# Neural-network predictions (not simulated directly)

## R-3m PtCoO2(01-12) on I-42d MgSiAs2(001)
ML-r2SCAN+rVV10 results
remark: this method failed a lab check
work of separation: 1.85 J/m2

## Nb$_{2}$GaC(0001) deposited on InP(110)
ML-r2SCAN+rVV10 results
remark: this method failed a lab check
work of separation: 3.08 J/m2